Output of a DFT surrogate for real and hypothetical materials (not calculations)

[ML-r2SCAN] Cr4SeS2 [R-3m]: universal anisotropy index = 0.89
[ML-r2SCAN] niobium monoselenide (NbSe) [Cm]: universal anisotropy index = 0.53